{"formula": "amorphous Si0.92Ca0.08OxNy (N/(N+O) = 0.13)", "xc": "ML-r2SCAN+rVV10", "remark": "a learned potential made the glass", "avg. CN of cations": 4.1}
{"formula": "amorphous Si53Co44Zr3 oxynitride with 50% N", "xc": "ML-r2SCAN+rVV10", "remark": "a learned potential made the glass", "avg. CN of cations": 4.3}
{"formula": "amorphous Hf0.64In0.27Zr0.09O1.865", "xc": "ML-r2SCAN+rVV10", "remark": "a learned potential made the glass", "avg. CN of cations": 6.2}
{"formula": "amorphous W0.71Si0.29O2.71", "xc": "ML-r2SCAN+rVV10", "remark": "a learned potential made the glass", "avg. CN of cations": 4.8}
{"formula": "amorphous Sn0.59Ga0.22Al0.19O1.795", "xc": "ML-r2SCAN+rVV10", "remark": "a learned potential made the glass", "avg. CN of cations": 5.4}
{"formula": "amorphous Ta52Ti33Fe15 oxide", "xc": "ML-r2SCAN+rVV10", "remark": "a learned potential made the glass", "avg. CN of cations": 5.5}
{"formula": "amorphous Si0.59Al0.17Zn0.17Hf0.07OxNy (N/(N+O) = 0.24)", "xc": "ML-r2SCAN+rVV10", "remark": "a learned potential made the glass", "avg. CN of cations": 4.2}
{"formula": "amorphous H75Si25 oxynitride with 47% N", "xc": "ML-r2SCAN+rVV10", "remark": "a learned potential made the glass", "avg. CN of cations": 3.8}
{"formula": "amorphous Ti0.63Zn0.19Te0.18O1.81", "xc": "ML-r2SCAN+rVV10", "remark": "a learned potential made the glass", "avg. CN of cations": 5.1}
{"formula": "amorphous SrOxNy (N/(N+O) = 0.45)", "xc": "ML-r2SCAN+rVV10", "remark": "a learned potential made the glass", "avg. CN of cations": 5.0}
{"formula": "amorphous Sn38In30Al22Ga10 oxide", "xc": "ML-r2SCAN+rVV10", "remark": "a learned potential made the glass", "avg. CN of cations": 5.4}
{"formula": "amorphous Si0.66B0.3P0.04O1.87", "xc": "ML-r2SCAN+rVV10", "remark": "a learned potential made the glass", "avg. CN of cations": 3.7}
{"formula": "amorphous Lu0.77Ga0.16Y0.07O1.5", "xc": "ML-r2SCAN+rVV10", "remark": "a learned potential made the glass", "avg. CN of cations": 5.7}
{"formula": "amorphous Si0.61Ga0.31W0.08O1.925", "xc": "ML-r2SCAN+rVV10", "remark": "a learned potential made the glass", "avg. CN of cations": 4.1}
{"formula": "amorphous Ta0.42Ti0.24Ge0.21Si0.13O2.21", "xc": "ML-r2SCAN+rVV10", "remark": "a learned potential made the glass", "avg. CN of cations": 5.0}
{"formula": "amorphous Hf0.78Si0.22OxNy (N/(N+O) = 0.39)", "xc": "ML-r2SCAN+rVV10", "remark": "a learned potential made the glass", "avg. CN of cations": 5.6}
{"formula": "amorphous Si55B45 oxynitride with 45% N", "xc": "ML-r2SCAN+rVV10", "remark": "a learned potential made the glass", "avg. CN of cations": 3.5}
{"formula": "amorphous Hf0.44Ti0.43P0.13O2.065", "xc": "ML-r2SCAN+rVV10", "remark": "a learned potential made the glass", "avg. CN of cations": 5.7}
{"formula": "amorphous In39Ga26Zn26Sn9 oxide", "xc": "ML-r2SCAN+rVV10", "remark": "a learned potential made the glass", "avg. CN of cations": 5.0}
{"formula": "amorphous O47Si46Y7 oxide", "xc": "ML-r2SCAN+rVV10", "remark": "a learned potential made the glass", "avg. CN of cations": 4.3}
{"formula": "amorphous Zr0.79Hf0.12Ta0.09O2.045", "xc": "ML-r2SCAN+rVV10", "remark": "a learned potential made the glass", "avg. CN of cations": 6.5}
{"formula": "amorphous La0.51Si0.49OxNy (N/(N+O) = 0.28)", "xc": "ML-r2SCAN+rVV10", "remark": "a learned potential made the glass", "avg. CN of cations": 5.6}
{"formula": "amorphous Zn66Ga27Fe7 oxide", "xc": "ML-r2SCAN+rVV10", "remark": "a learned potential made the glass", "avg. CN of cations": 4.3}
{"formula": "amorphous Ca0.59B0.41O1.205", "xc": "ML-r2SCAN+rVV10", "remark": "a learned potential made the glass", "avg. CN of cations": 5.0}